Estimates, from a fitted model

# ML-estimated thermal conductivity [W/m·K]; ML-estimated heat of formation [eV/atom]
Bi<sub>4</sub>Pb<sub>3</sub>O<sub>12</sub> = 1.5, -1.11
Zr0.82Ti0.18CoSb = 11, -0.76
MnMg<sub>2</sub>Sb<sub>2</sub> = 2.6, -0.41
Na<sub>2</sub>Be<sub>3</sub>Se<sub>4</sub> = 2.6, -1.04
KSrHo<sub>2</sub>P<sub>3</sub> = 1.8, -1.34
Cu3SnAs7 = 2.5, -0.07
SeO = 3.7, -0.55
KSi2Se7Nb = 0.77, -0.80
Lu<sub>2</sub>Te<sub>3</sub> = 1.9, -1.47
KLa2GaSeO4 = 2.1, -2.86
Sm<sub>1.95</sub>Eu<sub>0.05</sub>Hf<sub>2</sub>O<sub>7</sub> = 1.8, -3.85
Eu3Ho4Sn3Sb6 = 2.9, -1.03
Tl<sub>3</sub>NbSe<sub>4</sub> = 0.35, -0.58
ZrSnN2 = 7.5, -0.98
Be0.7OZn0.3 = 19, -2.73
MgGeP<sub>2</sub> = 21, -0.41
KBe<sub>4</sub>Sb<sub>3</sub> = 5.3, -0.12
CrOI = 5.8, -1.49
GdFe<sub>4</sub>As<sub>12</sub> = 3.3, -0.38
Rb<sub>0.97</sub>In<sub>0.8</sub>Sn<sub>0.03</sub>Se<sub>2</sub> = 0.78, -1.04
NaTl<sub>2</sub>H<sub>3</sub> = 5.1, 0.03
C<sub>12</sub>Cl<sub>10</sub>O = 2.1, -0.15
Zn<sub>0.84</sub>Be<sub>0.04</sub>Mg<sub>0.12</sub>Se<sub>0.9</sub>O<sub>0.1</sub> = 2.6, -1.00
BPdY = 17, -0.70
Lu<sub>6</sub>GeS<sub>11</sub> = 1.6, -1.95
K<sub>2</sub>Hf<sub>8</sub>S<sub>17</sub> = 2.4, -1.79
NiSb<sub>6</sub>Te<sub>10</sub> = 1.0, -0.15
Sr<sub>3</sub>CoSb<sub>3</sub> = 1.0, -0.86
LiY<sub>0.96</sub>Er<sub>0.04</sub>F<sub>4</sub> = 5.2, -4.06
Al<sub>0.9</sub>Cr<sub>0.1</sub>PO<sub>4</sub> = 4.2, -2.91
Ba<sub>3</sub>Fe<sub>2</sub>P<sub>4</sub> = 2.1, -0.99
Ce4Ga3Ag3Te12 = 0.76, -0.95